All results below come from a machine-learned surrogate that estimates what the named method would give; none is a calculation or measurement. Some random noise has been added.

The estimated hybrid DFT (HSE06) result for the complex binding energy for neutral pair from neutral constituents (isolated defects minus complex) of the complex formed by substitutional Nb and substitutional Re in diamond cubic silicon (Fd-3m) is 2.1 eV.
For interstitial Cr held at a cluster of three Mg substituted next to a vacancy in diamond cubic Si (Fd-3m) (remark: all defects neutral), the binding energy of the added interstitial at the estimated hybrid DFT (HSE06) level of theory is 1.5 eV.
For the E_bind (neutral pair from neutral constituents, positive = bound) for the Y-S pair (Y_Ge–S_Ge) in α-Ge, the estimated hybrid DFT (HSE06) value is about 3.01 eV.
According to estimated hybrid DFT (HSE06), the binding energy of the complex (neutral defects, positive = bound) for a gallium substitutional on germanium next to a manganese substitutional on silicon in zinc-blende Si₀.₅Ge₀.₅ (an ordered alloy) equals 0.2 eV.
According to estimated hybrid DFT (HSE06), the total binding energy (neutral cluster relative to all its separate neutral parts, positive if bound) for a complex of one vacancy and three C and one Al on adjoining lattice sites in diamond-cubic Ge equals 1.0 eV.
The estimated hybrid DFT (HSE06) data give the complex binding energy for neutral pair from neutral constituents (positive if bound) for an arsenic atom occupying a silicon lattice site next to an interstitial ruthenium atom (As_Si–Ru_i) in zinc blende SiGe (atomically ordered alloy) as 0.4 eV.
For Mn on Ge's site next to interstitial Au in diamond-cubic Ge (Fd-3m), we find the estimated hybrid DFT (HSE06) binding energy (positive if they attract) (between neutral defects) to be about 1.68 eV.
